Predictions of a model fitted to DFT for known or invented materials.

According to ML-r²SCAN+rVV10 with HSE06 band edges, a Eu atom occupying a Ca lattice site (EuCa) in tetragonal Ca4Bi2O (I4/mmm) (remark: further charges may be stable) has a (1+/0) thermodynamic transition level above the valence band edge of 0.20 eV.